Values estimated by a neural network for real and hypothetical materials (not simulated directly).

Compound	Space group	Method	Refractive index at 589 nm (along c)
Li$_2$YScO$_4$	P2/m	ML-r²SCAN shifted to the HSE06 gap	1.88
Li$_2$CaNpF$_8$	C2	ML-r²SCAN shifted to the HSE06 gap	1.53